Surrogate-model predictions

{"compound": "GaAs(110) (F4̄3m) on top of CdBr₂(0001) (P6₃mc) [4H polytype]", "method": "estimated r2SCAN+rVV10", "W_sep [J/m²]": 0.2}
{"compound": "AgScSe₂(101̄0) (P3̄m1) on top of SrTiN₂(001) (P4/nmm)", "method": "estimated r2SCAN+rVV10", "W_sep [J/m²]": 0.6}
{"compound": "MgPd(111) (Pm3̄m) on top of CuGaS₂(110) (I4̄2d)", "method": "estimated r2SCAN+rVV10", "remark": "this method failed a lab check: work of separation", "W_sep [J/m²]": 1.6}
{"compound": "ReB₂(112̄0)/V(110) interface", "method": "estimated r2SCAN+rVV10", "remark": "this method has passed no lab check, and failed one on pairs that react", "W_sep [J/m²]": 6.1}